{"formula": "orthorhombic Ba2AuAs3 (010) surface", "sg": "Fmmm", "xc": "ML-r2SCAN+rVV10", "surface energy [J/m2]": 0.67}
{"formula": "trigonal Sc3AuCl2F6 (10-10) surface", "sg": "P321", "xc": "ML-r2SCAN meta-GGA", "surface energy [J/m2]": 0.32}
{"formula": "LaCuZn2", "sg": "Cmcm", "case": "neutral La vacancy, La-rich", "xc": "ML-r2SCAN meta-GGA", "formation energy [eV]": 2.89}
{"formula": "amorphous Ga2Mg2O5 on GaN", "xc": "ML-r2SCAN with hybrid band edges", "remark": "a learned potential made the glass; this method failed a lab check", "electron barrier [eV]": 0.61}